Every entry in this file is a machine-learned estimate of what the listed functional would return, not a calculated or measured result. Some random noise has been added.

The trapping energy (energy released when the neutral cluster binds one more neutral interstitial) for an interstitial Nb atom attached to a dopant-vacancy complex of composition Zn4V in diamond-cubic germanium (Fd-3m), according to ML-predicted HSE06 hybrid DFT, is 2.3 eV.
The ML-predicted HSE06 hybrid DFT functional places the binding energy (positive if they attract) (between neutral defects) for the Ru interstitial neighboring the Au interstitial (Ru$_{\mathrm{i}}$–Au$_{\mathrm{i}}$) in zincblende Si$_{0.5}$Ge$_{0.5}$ (F-43m, modeled as an ordered alloy) at 0.8 eV.
Entry for the Mo-Ru pair (MoSi–RuSi) in Si: ML-predicted HSE06 hybrid DFT binding energy (positive if they attract) (between neutral defects) = about 1.3 eV.
The interstitial binding energy (relative to the existing neutral cluster and a distant neutral interstitial, positive if bound) obtained with ML-predicted HSE06 hybrid DFT for the Pt_i defect trapped by a single SeV defect in diamond-cubic Ge (Fd-3m) is 3.3 eV.
The ML-predicted HSE06 hybrid DFT result for the binding energy of the added interstitial of a single Al interstitial held at a cluster of two S substituted next to a vacancy in diamond cubic Si (Fd-3m) (remark: all defects neutral) is 3.8 eV.
Within ML-predicted HSE06 hybrid DFT, the pairing energy (> 0 is attractive) for neutral defects for a Zr substitutional on Ge neighboring a Li substitutional on Si in zinc blende Si₀.₅Ge₀.₅ (ordered mixed crystal) comes to about 2.29 eV.
The ML-predicted HSE06 hybrid DFT number for the association energy for neutral pair from neutral constituents (positive if bound) of the Ni(i)–Ru(i) center in diamond cubic Si (Fd-3m, cubic) is 0.8 eV.
This section concerns Au on Si's site next to interstitial C in diamond cubic Si (Fd-3m), whose pairing energy (neutral pair from neutral constituents, energy released on pairing) in ML-predicted HSE06 hybrid DFT is 1.0 eV.
